Calculated results with some random noise added

1. β-Si3N4 (P63/m), B on Si's site next to B on Si's site: approximate HSE06 binding energy (positive if they attract) (B_Si(-1) + B_Si(0) → B_Si–B_Si(-1)) 0.46 eV
2. 4H-carborundum, Ti–vacancy complex (Ti_Si–v_Si): approximate HSE06 (remark: Ti_Si–v_Si(-1) can rearrange into a lower defect; Ti_Si–v_Si can rearrange into a lower defect; v_Si can rearrange into a lower defect) binding energy (positive if they attract) (Ti_Si(0) + v_Si(-1) → Ti_Si–v_Si(-1)) -0.31 eV
3. aluminium nitride, interstitial Fe (Feᵢ) diffusion, q = 0, unpaired electrons: 2: approximate HSE06 (remark: 2 of the search's elastic bands or relaxations gave no result, which could hide a lower path) migration barrier (within the (0 0 1) plane) 1.39 eV
4. zinc blende SiGe (F4̄3m, no. 216), vacancy–vacancy complex (v_Si–v_Si), compositionally ordered alloy: approximate HSE06 (remark: v_Si–v_Si(0) can rearrange into a lower defect; v_Si–v_Si can rearrange into a lower defect) binding energy (positive if they attract) (v_Si(0) + v_Si(0) → v_Si–v_Si(0)) 1.26 eV
5. α-quartz silicon dioxide, O–O complex (Oᵢ–Oᵢ): approximate HSE06 binding energy (positive if they attract) (O_i(0) + O_i(+1) → O_i–O_i(+1)) 1.92 eV
6. Y2O3 (Ia-3), Ni migration by the interstitial mechanism, bixbyite, charge +2, unpaired electrons: 2: approximate HSE06 migration barrier (in all three dimensions) 1.72 eV
7. zinc blende boron monoarsenide, C–Si complex (C_As–Si_B): approximate HSE06 binding energy (positive if they attract) (between neutral defects) 3.15 eV
8. hexagonal germanium oxide, Al–F complex (Al_Ge–F_O): approximate HSE06 binding energy (positive if they attract) (Al_Ge(0) + F_O(+1) → Al_Ge–F_O(+1)) 0.46 eV
9. rutile titania, F–vacancy complex (F_O–v_Ti): approximate HSE06 (remark: sensitive to the host's soft mode; F_O–v_Ti(+2) can rearrange into a lower defect; the host may rearrange around F_O–v_Ti(+2); a lower state of F_O–v_Ti(+2) may be missing; F_O–v_Ti can rearrange into a lower defect; the host may rearrange around v_Ti(0)) binding energy (positive if they attract) (Fermi level at the host's own trapped hole's level) 0.52 eV
10. monoclinic HfO2 (P21/c), La on Hf's site next to W on Hf's site: approximate HSE06 transition level above valence band (+2/+1) 0.27 eV
11. boron nitride (F4̄3m, no. 216), C–S complex (C_N–S_N): approximate HSE06 binding energy (positive if they attract) (between neutral defects) 5.55 eV
12. zircon-type ZrSiO₄, interstitial Al (Alᵢ) diffusion, q = +3: approximate HSE06 migration barrier (along [0 0 1]) 0.79 eV
13. wurtzite GaN (P63mc), Mn on Ga's site next to P on N's site: approximate HSE06 binding energy (positive if they attract) (Mn_Ga(0) + P_N(0) → Mn_Ga–P_N(0)) 0.84 eV
14. theta-aluminium oxide, N–vacancy complex (N_O–v_Al): approximate HSE06 (remark: N_O–v_Al can rearrange into a lower defect) binding energy (positive if they attract) (between neutral defects) 3.04 eV
15. indium gallium zinc oxide (P2/m, no. 10), Al–Hf complex (Al_Zn–Hf_In), compositionally ordered alloy: approximate HSE06 binding energy (positive if they attract) (Fermi level at the valence band's top) -0.25 eV
16. monoclinic ZrO2 (P21/c), C on O's site next to Ga on Zr's site: approximate HSE06 (remark: the host may rearrange around C_O–Ga_Zr(+5); C_O–Ga_Zr(+5) may not be converged; C_O(+6) may not be converged) binding energy (positive if they attract) (C_O(+6) + Ga_Zr(-1) → C_O–Ga_Zr(+5)) 2.23 eV
17. β-gallia, N–Zn complex (N_O–Zn_Ga): approximate HSE06 binding energy (positive if they attract) (between neutral defects) 1.76 eV
18. zinc-blende GaP (F-43m), N on P's site next to a vacancy of P: approximate HSE06 (remark: N_P–v_P(-3) can rearrange into a lower defect; N_P–v_P can rearrange into a lower defect) transition level below conduction band (-1/-3) 0.48 eV
19. elemental silicon, S–Te complex (S_Si–Te_Si): approximate HSE06 binding energy (positive if they attract) (Fermi level at the valence band's top) 0.63 eV
20. zinc blende ZnS, interstitial Al (Alᵢ) diffusion, q = +3: approximate r2SCAN (remark: In r2SCAN a form with the displaced host atom further from the guest, or the host further rearranged, lies up to 0.3 eV below the lowest compact form) migration barrier (in all three dimensions) 1.76 eV